Estimates, from a fitted model

# ML-estimated Debye characteristic temperature [K]; ML-estimated volume modulus [GPa]
Mn4InBi4: 167 39.9
Ta6CAs6: 356 177
calcium lanthanum indium telluride (CaLa2In2Te7): 180 36.5
Li3Zn2AsO6 (C2/m): 469 83
PCuFe2: 398 155
TmRu2: 251 185
Y0.96Ho0.04Re2SiC (Cmcm): 347 197
intermetallic TbMo2Pt10: 273 240